formula, method, work of separation without relaxation [J/m²]
monolayer Bi2Se3/Zn(10-10), ML-r2SCAN+rVV10, 0.42
monolayer Bi2Se3/Zn(0001), ML-r2SCAN+rVV10, 0.45
monolayer ZrSe2 on ZrTe2, ML-r2SCAN+rVV10, 0.25
monolayer HfSe2/Ti2CCl2, ML-r2SCAN+rVV10, 0.24
monolayer arsenene/ZrN(100), ML-r2SCAN+rVV10, 1.34
monolayer Bi2Te3/Zn(0001), ML-r2SCAN+rVV10, 0.45
monolayer ZrSe2/Fe(110), ML-r2SCAN+rVV10, 1.62
monolayer SnO/Pd(111), ML-r2SCAN+rVV10, 2.35
monolayer PtS2/Au(110), ML-r2SCAN+rVV10, 0.92
monolayer SnO/MoSi2(110), ML-r2SCAN+rVV10, 1.30
monolayer Sb2Te3/HfTe2, ML-r2SCAN+rVV10, 0.25
monolayer TiS3/Bi(0001), ML-r2SCAN+rVV10, 0.35
monolayer PtTe2/Mo(100), ML-r2SCAN+rVV10, 2.93
monolayer GaS/Cu(110), ML-r2SCAN+rVV10, 0.75
monolayer SnS/Re(10-10), ML-r2SCAN+rVV10, 3.11
monolayer PtSe2 on Zn(10-10), ML-r2SCAN+rVV10, 0.50